Surrogate-model predictions

## BaWO4 (001) (scheelite structure)/Ti (0001) interface
surrogate r2SCAN+rVV10 results
remark: this method failed a lab check: a work of adhesion's change between two substrates
interfacial cleavage energy: 2.08 J/m^2

## CaSO4 (100) [Cmcm]/SrAu2O4 (100) [I41/a] junction
surrogate r2SCAN+rVV10 results
work of separation (WoS): 0.8 J/m^2

## Nb (100) [Im-3m]/Ag2O (100) [Pn-3m] junction
surrogate r2SCAN+rVV10 results
remark: this method failed a lab check: work of separation
work of separation (WoS): 5.71 J/m^2

## Pm-3m YPd3(110) on I4/mcm KN3(100)
surrogate r2SCAN+rVV10 results
remark: this method failed a lab check: work of separation
work of separation (WoS): 1.03 J/m^2

## SnF4 (001) [I4/mmm]/LiCl (100) [Fm-3m] junction
surrogate r2SCAN+rVV10 results
work of separation (WoS): 0.14 J/m^2

## AlP (110) [F-43m]/BaTe3 (100) [P-421m] junction
surrogate r2SCAN+rVV10 results
work of separation (WoS): 0.43 J/m^2

## PbF4 (001) [I4/mmm]/LaSeF (10-10) [P63/mmc] junction
surrogate r2SCAN+rVV10 results
work of separation (WoS): 1.32 J/m^2

## Th (111) [Fm-3m]/Cu (100) [Fm-3m] junction
surrogate r2SCAN+rVV10 results
work of separation (WoS): 2.99 J/m^2

## Sn (110) [I41/amd]/AlSb (110) [F-43m] junction
surrogate r2SCAN+rVV10 results
remark: this method failed a lab check: work of separation
work of separation (WoS): 1.02 J/m^2

## Pt2Si (100) [I4/mmm]/CuS2 (110) [Pa-3] junction
surrogate r2SCAN+rVV10 results
work of separation (WoS): 1.51 J/m^2

## MnAs (10-10) [P63/mmc]/CuInS2 (110) [I-42d] junction
surrogate r2SCAN+rVV10 results
remark: this method failed a lab check: work of separation
work of separation (WoS): 1.2 J/m^2

## InP (100) [F-43m]/ZrMo2O8 (001) [C2/c] junction
surrogate r2SCAN+rVV10 results
work of separation (WoS): 0.49 J/m^2

## CuAl2 (211) [I4/mcm]/WC (11-20) [P-6m2] junction
surrogate r2SCAN+rVV10 results
work of separation (WoS): 3.61 J/m^2

## LuIr2 (111) [Fd-3m]/ThIr5 (11-21) [P6/mmm] junction
surrogate r2SCAN+rVV10 results
work of separation (WoS): 4.42 J/m^2

## GeO2 (100) [P42/mnm]/NaI (100) [Fm-3m] junction
surrogate r2SCAN+rVV10 results
work of separation (WoS): 0.36 J/m^2

## Nb2AlC (10-10) [P63/mmc]/Tb (0001) [P63/mmc] junction
surrogate r2SCAN+rVV10 results
work of separation (WoS): 2.83 J/m^2